GaPdSb [F-43m] | ML-DFT (r2SCAN) | free-carrier plasma frequency: 6.13 eV
RbBaSb2IrO9 [P1] | ML-DFT (r2SCAN) | electronic contribution to the dielectric constant: 4.91
Ga3In4AgSr2 [P-4m2] | ML-DFT (r2SCAN) | E_f: -0.40 eV per atom
(113)-oriented Zn2OCN2 surface [P-4m2] | ML-DFT (r2SCAN) | γ_surf: 0.77 J/m^2